These calculated values have been blurred a little, so none is exact.

For a system consisting of the B-for-Al or B-for-Ga substitution at the heterointerface of Al$_{0.25}$Ga$_{0.75}$As on (001)-oriented GaAs (1.56×10¹⁴ per cm²), the approximate r2SCAN segregation energy E$_{seg}$ from the GaAs interior is 0.0 eV.
The approximate HSE06 (+2/+1) CTL above the VBM for a silicon substitutional on hafnium complexed with an aluminum substitutional on zirconium in HZO (Pc, an ordered alloy) (remark: the host may rearrange around Al_Zr–Si_Hf(+1); the host may rearrange around Al_Zr–Si_Hf(+2)) is about 0.5 eV.
System: migration of the oxygen interstitial in ruthenium; functional: approximate r2SCAN; upper bound on the 3D migration barrier: about 1.44 eV.
The predicted pairing energy (C$_{\mathrm{O}}^{0}$ + Li$_{\mathrm{Ga}}^{-2}$ ⇌ (C$_{\mathrm{O}}$–Li$_{\mathrm{Ga}}$)$^{-2}$, positive = bound) for a lithium substitutional on gallium complexed with a carbon substitutional on oxygen in β-gallium(III) oxide (remark: C_O–Li_Ga(-2) has rearranged away from the named sites), using approximate PBE0, is -0.10 eV.
With the approximate r2SCAN functional, the (+1/−2) CTL above the VBM for an yttrium vacancy defect complexed with a zirconium substitutional on yttrium in cubic yttria (Ia$\bar{3}$) (remark: the host may rearrange around Zr_Y–v_Y(+1)) works out to 1.48 eV.
Q: What is the approximate PBE0 (+3/+2) CTL above the VBM for an oxygen vacancy defect complexed with a tungsten substitutional on hafnium in m-hafnia? A: 3.29 eV.
